Crystal  Space group  Theory  Hole density-of-states effective mass [m_0]
ScSe4Th  C2/m  ML-r2SCAN+rVV10  1.06
LiMnO12Pt2Ti2  C2  ML-r2SCAN meta-GGA  5.2